Within ML-r2SCAN with spin–orbit coupling, C3H5N5O6 [P-1] is found to have a linear-in-k valence-band spin-splitting parameter of 0.0000 eV Å.